Surrogate-model predictions

When Pm-3m CoAl(110) on Cmcm YSi(001) is calculated with estimated r²SCAN+rVV10, the interfacial work of separation is 2.65 J m⁻².